1. AgSn2H2Cl3 in Cc, No. 9: ML-r²SCAN vibrational free energy (298 K) -3 meV/atom